# Estimates from a network trained on simulations for real and hypothetical materials (not calculations)

W$_2$NaRb$_3$O$_8$ (P$\bar{3}$m1)
functional: ML-r²SCAN
effective mass of a hole (m*$_h$): 8.3 m0